Q: What does an ML model of a learned potential give for amorphous S-Sb-As (18 at.% Sb and 15 at.% As, balance S)?
A: The density is 3.4 g/cm3.